Rough figures, taken from calculations and perturbed at random

A complex of F on the O site and Sr at a Hf site in Hf0.5Zr0.5O2 in hafnia's polar orthorhombic form, with Hf and Zr in alternate (001) planes was studied in approximate HSE06, where its neutral complex dissociation energy equals 4.47 eV.
A complex of nitrogen replacing an oxygen atom and a vacancy on the oxygen site in monoclinic ZrO2 was studied in approximate HSE06, where its binding energy associated with N_O(-1) + v_O(0) → N_O–v_O(-1) equals 0.45 eV.